Machine-learning estimates, not calculations

| compound | theory | remark | work of separation [J/m²] |
|---|---|---|---|
| Pm-3n Nb3Te(110) on Pnma SnSe(100) | estimated r2SCAN+rVV10 | this method failed a lab check: work of separation | 2.48 |
| Im-3m Ta(100)/F-43m ScPdSb(100) stack | estimated r2SCAN+rVV10 | this method failed a lab check: work of separation | 2.69 |